Rough figures, taken from calculations and perturbed at random

C on O's site next to F on O's site in HfO2 in Pca21 was studied in approximate DFT-HSE06 (remark: the host may rearrange around C_O–F_O(+5); C_O–F_O(+5) may not be converged), where its transition level ε(4+/5+) measured from the VBM equals 2.8 eV.

Within approximate DFT-HSE06, a complex of Sn at the Ga position and interstitial O (Sn(Ga)–O(i)) in monoclinic gallium(III) oxide is found to have an association energy for (Sn(Ga)-O(i))′ from Sn(Ga)^{•} + O(i)′′ (positive means attraction) of 1.54 eV.

As on Ge's site next to As on Ge's site in rutile GeO2 in P42/mnm was studied in approximate DFT-HSE06, where its association energy for EF at the VBM (positive means attraction) equals -0.2 eV.

O diffusing interstitially in 3C-silicon carbide (q = 0) was studied in approximate DFT-HSE06 (remark: r2SCAN's barrier changed by +0.33 eV from the smaller supercell to the larger, so it may not be converged in the cell's size), where its 3D migration barrier equals 3.47 eV.

A complex of Be at the Ga position and antisite Ga on the As sublattice (BeGa–GaAs) in gallium arsenide was studied in approximate DFT-HSE06, where its association energy for (Be(Ga)-Ga(As))′′ from Be(Ga)′ + Ga(As)′ (positive means attraction) equals -0.38 eV.

As on Si's site next to a vacancy of Si in zinc-blende SiGe in F-43m (an ordered alloy) was studied in approximate DFT-HSE06 (remark: As_Si–v_Si(-2) can rearrange into a lower defect), where its association energy for (As(Si)-v(Si))′′ from As(Si)^{•} + v(Si)′′′ (positive means attraction) equals 1.54 eV.

Within approximate DFT-HSE06, a complex of Mn at the Ga position and F in an interstitial position (Mn(Ga)–F(i)) in gallium nitride (remark: Mn_Ga–F_i can rearrange into a lower defect; F_i can rearrange into a lower defect) is found to have an association energy for (Mn(Ga)-F(i))′ from Mn(Ga)^{×} + F(i)′ (positive means attraction) of 1.36 eV.

A missing Zn atom (VZn) in zinc oxide was studied in approximate DFT-HSE06, where its transition level ε(1−/0) measured from the VBM equals 0.85 eV.